Output of a DFT surrogate for materials that may not exist.

Calculations on In0.375Ga0.625As0.875Sb0.125/In0.9375Ga0.0625As0.1875P0.8125 on InP(001) with ML-HSE06 + spin-orbit coupling yield an estimated bandgap of In₀.₉₃₇₅Ga₀.₀₆₂₅As₀.₁₈₇₅P₀.₈₁₂₅ of 1.17 eV.